* Ge26.7Sr9.9O63.4 glass: ML-HSE06 (remark: a learned potential made the glass) estimated energy gap including band tails 4.53 eV
* GeSiTeSe glass (atomic ratio Ge:Si:Te:Se = 25:28:7:40): ML-r2SCAN+D3 (remark: a learned potential made the glass) estimated E_g (without band tails) 1.52 eV
* GaSiTeS glass (atomic ratio Ga:Si:Te:S = 16:5:47:32): ML-r2SCAN+D3 (remark: a learned potential made the glass) estimated E_g (without band tails) 1.11 eV
* AlAsTeSe glass (atomic ratio Al:As:Te:Se = 11:22:14:53): ML-r2SCAN+D3 (remark: a learned potential made the glass) estimated E_g (without band tails) 1.47 eV
* amorphous Ti56Sb44 oxynitride with 9% N: ML-HSE06 (remark: a learned potential made the glass) estimated energy gap including band tails 3.17 eV
* amorphous Ta37Si37Al26 oxide: ML-r2SCAN (remark: a learned potential made the glass) estimated energy gap including band tails 3.75 eV
* La18.9Si11.8Ta5O64.3 glass: ML-HSE06 (remark: a learned potential made the glass) estimated energy gap including band tails 5.43 eV
* amorphous Ga13As8Ge79: ML-HSE06 (remark: a learned potential made the glass) estimated E_g (without band tails) 1.63 eV
* GeAsSbSe glass (atomic ratio Ge:As:Sb:Se = 23:11:20:46): ML-HSE06 (remark: a learned potential made the glass) estimated E_g (without band tails) 1.70 eV
* SiAsTeS glass (atomic ratio Si:As:Te:S = 6:41:48:5): ML-r2SCAN+D3 (remark: a learned potential made the glass) estimated E_g (without band tails) 1.13 eV
* GeTeSe glass (atomic ratio Ge:Te:Se = 12:53:35): ML-HSE06 (remark: a learned potential made the glass) estimated E_g (without band tails) 1.49 eV
* GaSbSe glass (atomic ratio Ga:Sb:Se = 11:10:79): ML-HSE06 (remark: a learned potential made the glass) estimated E_g (without band tails) 1.66 eV
* Si11.3Al11.6Y6.5Ti6.9O63.6 glass: ML-HSE06 (remark: a learned potential made the glass) estimated energy gap including band tails 4.64 eV
* amorphous Ta73Hf27 oxide: ML-HSE06 (remark: a learned potential made the glass) estimated energy gap including band tails 4.55 eV
* Ge–Sr–Al–O–N glass (21.9 at.% Ge, 13 at.% Sr, 5.7 at.% Al, 47.5 at.% O and 11.9 at.% N): ML-HSE06 (remark: a learned potential made the glass) estimated energy gap including band tails 3.84 eV
* GeAsSe glass (atomic ratio Ge:As:Se = 38:27:35): ML-HSE06 (remark: a learned potential made the glass) estimated E_g (without band tails) 1.68 eV
* amorphous As63Hf37 oxynitride with 18% N: ML-HSE06 (remark: a learned potential made the glass) estimated energy gap including band tails 3.78 eV
* SiAsSeS glass (atomic ratio Si:As:Se:S = 8:53:31:8): ML-r2SCAN+D3 (remark: a learned potential made the glass) estimated E_g (without band tails) 1.64 eV
* GeSiS glass (atomic ratio Ge:Si:S = 37:18:45): ML-r2SCAN+D3 (remark: a learned potential made the glass) estimated E_g (without band tails) 1.65 eV
* amorphous La63Y16As15Ti6 oxide: ML-r2SCAN (remark: a learned potential made the glass) estimated energy gap including band tails 3.74 eV
* GaGeTeSe glass (atomic ratio Ga:Ge:Te:Se = 10:48:8:34): ML-HSE06 (remark: a learned potential made the glass) estimated E_g (without band tails) 1.64 eV
* Si–Al–O–N glass (29.1 at.% Si, 6 at.% Al, 60.4 at.% O and 4.5 at.% N): ML-r2SCAN (remark: a learned potential made the glass) estimated energy gap including band tails 4.43 eV
* AsSbSeS glass (atomic ratio As:Sb:Se:S = 13:17:10:60): ML-HSE06 (remark: a learned potential made the glass) estimated E_g (without band tails) 2.13 eV
* amorphous As53Y47 oxynitride with 21% N: ML-r2SCAN (remark: a learned potential made the glass) estimated energy gap including band tails 3.05 eV